Surrogate-model predictions

Crystal & Symmetry & System & Method & Binding energy (positive if they attract) (between neutral defects) [eV] \\
\hline
monoclinic HfO2 & P21/c & C on O's site next to I on O's site & estimated hybrid DFT (HSE06) & 3.55 \\